compound & symmetry & method & electrical resistivity at 300 K [μΩ-cm] \\
\hline
Pd3Pt3Zn5Zr & Cmmm & ML-r2SCAN & 12.6 \\
MgO8Sc5 & F-43m & ML-r2SCAN & 59 \\
HfN3ScSr3 & P-3m1 & ML-r2SCAN & 18.7 \\
Eu8Bi4P3C & C2 & ML-PBEsol+SOC & 124 \\
Cu6La2Mg2Zn9 & R-3m & ML-PBEsol & 29.0 \\
Al2B2Mo4ZnZr2 & Cmcm & ML-PBEsol & 64 \\
Ca3CrN3 & P6_3/m & ML-PBEsol & 99 \\
Ga4TaY & Immm & ML-r2SCAN & 32.1 \\
Cu8Dy9Ge12Sc3 & P-62m & ML-r2SCAN & 54 \\
Ge4N3Si2 & Pmmn & ML-r2SCAN & 23.9 \\
C2Mn2Y & Fddd & ML-r2SCAN & 76 \\
AgPd2Zr6 & I4/mmm & ML-r2SCAN & 30.8 \\